# ML estimates for materials that may not exist (not simulated directly)

We ran ML-r²SCAN+U on Pt3Mn4Mg2O14 (Cmmm, No. 65) and found that its mean field temperature is 141 K.